{"formula": "a-Zr-W-La-Ti-O (cation ratio Zr:W:La:Ti = 42:22:20:16)", "xc": "ML-r²SCAN with HSE06's shift", "remark": "a learned potential made the glass; this method failed a lab check", "predicted E_Tauc [eV]": 4.26}
{"formula": "a-Hf-B-Ba-Al-O (cation ratio Hf:B:Ba:Al = 70:14:11:5)", "xc": "ML-r²SCAN with HSE06's shift", "remark": "a learned potential made the glass; this method failed a lab check", "predicted E_Tauc [eV]": 5.61}
{"formula": "amorphous W oxynitride with 77% N", "xc": "ML-r²SCAN with HSE06's shift", "remark": "a learned potential made the glass; this method failed a lab check", "predicted E_Tauc [eV]": 2.70}
{"formula": "a-Al28.8Hf9.9Si2.5O41.2N17.7", "xc": "ML-r²SCAN with HSE06's shift", "remark": "a learned potential made the glass; this method failed a lab check", "predicted E_Tauc [eV]": 4.41}
{"formula": "a-Te-W-Zn-Hf-O (cation ratio Te:W:Zn:Hf = 68:17:10:5)", "xc": "ML-r²SCAN with HSE06's shift", "remark": "a learned potential made the glass; this method failed a lab check", "predicted E_Tauc [eV]": 3.65}
{"formula": "amorphous Si68Ca24Nb8 oxide", "xc": "ML-r²SCAN with HSE06's shift", "remark": "a learned potential made the glass; this method failed a lab check", "predicted E_Tauc [eV]": 4.98}
{"formula": "amorphous Si65Al27Ca8 oxynitride with 45% N", "xc": "ML-r²SCAN with HSE06's shift", "remark": "a learned potential made the glass; this method failed a lab check", "predicted E_Tauc [eV]": 5.23}
{"formula": "amorphous indium-germanium-antimony-selenium (8 at.% In, 11 at.% Ge, 5 at.% Sb and 76 at.% Se)", "xc": "ML-r²SCAN with HSE06's shift", "remark": "a learned potential made the glass; this method failed a lab check", "predicted E_Tauc [eV]": 1.47}
{"formula": "amorphous Al41La32Sr27 oxide", "xc": "ML-r²SCAN with HSE06's shift", "remark": "a learned potential made the glass; this method failed a lab check", "predicted E_Tauc [eV]": 5.32}
{"formula": "amorphous Ti47Sc34Y19 oxide", "xc": "ML-r²SCAN with HSE06's shift", "remark": "a learned potential made the glass; this method failed a lab check", "predicted E_Tauc [eV]": 4.36}
{"formula": "a-Li30Si19.2O45.7N5.1", "xc": "ML-r²SCAN with HSE06's shift", "remark": "a learned potential made the glass; this method failed a lab check", "predicted E_Tauc [eV]": 5.78}
{"formula": "a-(Zr0.68Si0.32)O2", "xc": "ML-r²SCAN with HSE06's shift", "remark": "a learned potential made the glass; this method failed a lab check", "predicted E_Tauc [eV]": 5.34}
{"formula": "a-Y18.8B14.8Si10O28.2N28.2", "xc": "ML-r²SCAN with HSE06's shift", "remark": "a learned potential made the glass; this method failed a lab check", "predicted E_Tauc [eV]": 4.18}
{"formula": "amorphous aluminum-arsenic-antimony-selenium (11 at.% Al, 23 at.% As, 46 at.% Sb and 20 at.% Se)", "xc": "ML-r²SCAN with HSE06's shift", "remark": "a learned potential made the glass; this method failed a lab check", "predicted E_Tauc [eV]": 0.48}
{"formula": "amorphous Sr-doped La2O3 (9 cation % Sr)", "xc": "ML-r²SCAN with HSE06's shift", "remark": "a learned potential made the glass; this method failed a lab check", "predicted E_Tauc [eV]": 4.78}
{"formula": "amorphous Al29Te27Ga3S41", "xc": "ML-r²SCAN with HSE06's shift", "remark": "a learned potential made the glass; this method failed a lab check", "predicted E_Tauc [eV]": 1.37}